According to ML-DFT-HSE06, ordered BaSe0.2S0.8 (C2/m) has a predicted band-gap energy of 2.94 eV. At the ML-DFT-r2SCAN level, the CuIn–a-Al2O3 interface (remark: a learned potential made the glass) shows an unrelaxed interfacial separation energy per unit area of 0.42 J/m². According to ML-DFT-r2SCAN, amorphous 72.7SnO2-16SiO2-7In2O3-4.3ZrO2 (mol%) (remark: a learned potential made the glass) has a static relative permittivity εr of 13.5. At the ML-DFT-r2SCAN level, Dy3ScFe2Se6O3 (Pm) shows a bulk modulus B0 of 70 GPa.